Surrogate-model predictions

Task: estimate the estimated r²SCAN+rVV10 result for hexagonal Nb2GaC(0001) deposited on orthorhombic BaAu2P4(001) (remark: this method failed a lab check: work of separation).
Answer: interfacial work of separation 3.81 J/m²